A fitted model's guesses for possibly hypothetical materials (not first-principles results)

ML-r²SCAN+rVV10 with HSE06 band edges run on VN(100)/single-layer h-BN junction (remark: this method failed a lab check) finished: n-type SBH = 2.4 eV
ML-r²SCAN+rVV10 with HSE06 band edges run on orthorhombic Na4CuAgSb2 (Pmma), silver interstitial (Ag_i), at the chemical potential limit most favorable to the defect (remark: further charges may be stable) finished: formation energy with the Fermi level at midgap = 1.2 eV
ML-r²SCAN+rVV10 with HSE06 band edges run on monolayer MoS2 on Ru(10-11) (remark: this method failed a lab check) finished: n-type SBH = 0.8 eV
ML-r2SCAN run on tetragonal HfPd4B4 (P42/nmc) finished: plasma frequency = 4.3 eV
ML-r2SCAN run on cubic Co2MnSc (Fm-3m), Co/Mn site exchange, charge: 0 finished: defect formation energy E_form of a closely spaced antisite pair = 0.1 eV
ML-r²SCAN+rVV10 run on triclinic GdSe2Br2 (P-1) finished: predicted energy band gap = 1.2 eV
ML-HSE06 with spin–orbit coupling run on Si0.5625Ge0.4375/Si0.1875Ge0.8125 interface grown on Ge(110) (remark: this method failed a lab check) finished: VBO (Si0.5625Ge0.4375 relative to Si0.1875Ge0.8125) = -0.2 eV
ML-r2SCAN run on orthorhombic Sr9MnTe14Pd10 (Pnma) finished: predicted energy band gap = 0.0 eV
ML-r2SCAN run on trigonal PbMgBr6 (P-31c), (0001) face finished: IP = 7.7 eV
ML-HSE06 run on monoclinic Ag2Al2Se3S (C2), substitutional rhodium impurity at the aluminum site (RhAl) (remark: further charges may be stable) finished: (0/+) level relative to the valence band maximum = 0.4 eV
ML-r²SCAN+rVV10 run on F-43m CdS(100) on Fd-3m La2Zr2O7(110) (remark: this method failed a lab check) finished: work of separation = 0.7 J m⁻²
ML-PBEsol run on ZrTaSb (I4/mmm) finished: bulk modulus B0 = 141 GPa
ML-r2SCAN run on Tc5P3 (I4/mcm) finished: resistivity ρ at 300 K = 128 μΩ cm
ML-r²SCAN+rVV10 run on trigonal Sr3Au2Si (P-3m1), (0001) face finished: specific surface energy = 0.7 J m⁻²
ML-r²SCAN with HSE06's shift run on amorphous Al80Ti13Hf7 oxide (remark: a learned potential made the glass; this method failed a lab check) finished: predicted Tauc gap = 4.4 eV
ML-r2SCAN run on amorphous SiO2/HfO2 with an oxide layer of 75% Zr and 25% Ti (remark: a learned potential made the glass; this method failed a lab check; the HfO2 is largely crystalline) finished: ΔVT = -0.06 V